Machine-learning estimates for known or invented materials (not simulated directly)

glassy niobium tantalum oxide (Ta/(Nb+Ta) = 0.36)
functional: ML-r2SCAN with HSE06's shift
remark: a learned potential made the glass; this method failed a lab check
estimated optical band gap E<sub>g</sub> from the Tauc plot: 4.23 eV

glassy Ge–P–S (45 at.% Ge, 40 at.% P and 15 at.% S)
functional: ML-r2SCAN with HSE06's shift
remark: a learned potential made the glass; this method failed a lab check
estimated optical band gap E<sub>g</sub> from the Tauc plot: 0.59 eV

glassy Ge–Sb–Te–Se (24 at.% Ge, 17 at.% Sb, 29 at.% Te and 30 at.% Se)
functional: ML-r2SCAN with HSE06's shift
remark: a learned potential made the glass; this method failed a lab check
estimated optical band gap E<sub>g</sub> from the Tauc plot: 0.87 eV

amorphous Y53Si42B5 oxide
functional: ML-r2SCAN with HSE06's shift
remark: a learned potential made the glass; this method failed a lab check
estimated optical band gap E<sub>g</sub> from the Tauc plot: 6.20 eV